Estimates, from a fitted model

Table. ML-estimated elastic constant C44 [GPa].
NdAu2Al2 51
KCaF3 (potassium calcium trifluoride) 20.5
TmP (thulium monophosphide) 49.7
cubic Cd0.49Mn0.51 (Fm-3m, cubic) 65
Mg3Al2Ge3Te12 19.2
FeNi1.5Pd1.5 100
Fe2.6Ga0.4O4 68
Zn0.9Cu0.1 44.6
Sb6.2Te0.8Mo3 70
Zn2Pb 19.3
Cs2Sn0.91In0.03I5.97 6.8
Sr5Sb3O12F 44.9
KCl0.7Br0.3 6.2
Ga0.65Hg0.35 16.0
NbTiMo 47.6